# Neural-network predictions for real and hypothetical materials

Nb-site Co (Co(Nb)) in monoclinic NbVO5 (niobium vanadium oxide) (P2_1/c) (growth conditions giving the lowest defect formation energy) was studied in ML-r2SCAN with HSE06 band edges (remark: further charges may be stable), where its formation energy with Fermi level in mid gap equals 2.52 eV.

Within an ML model of the study of a defect (r2SCAN, against HSE06's band edges), interstitial H in B2AsP (I-42d) (remark: further charges may be stable) is found to have a defect's formation energy in mid-gap, under the growth that favours it of 3.19 eV.

Within ML-r2SCAN+rVV10 with HSE06 band edges, N on S's site in Ba2YTaS6 (Fm-3m) (in the growth that favours it most) (remark: further charges may be stable) is found to have a formation energy with Fermi level in mid gap of 2.08 eV.

Within ML-r2SCAN+rVV10 with HSE06 band edges, La-site Zr (Zr(La)) in monoclinic LaBi3Te6 (lanthanum bismuth telluride) (P2_1/m) (growth conditions giving the lowest defect formation energy) (remark: further charges may be stable) is found to have a formation energy with Fermi level in mid gap of 0.92 eV.